A fitted model's guesses for materials that may not exist.

We ran ML-r2SCAN on Cr3Pd3Pt2 [Cmmm] and found that its interconnect figure of merit ρλ is 11.4 ×10⁻¹⁶ Ω m².